According to ML-r2SCAN+rVV10, Hg3SnTe2F6 (P-3m1) (absolute temperature 300 K) has a κ_lat without phonon-isotope scattering of 1.17 W/m-K.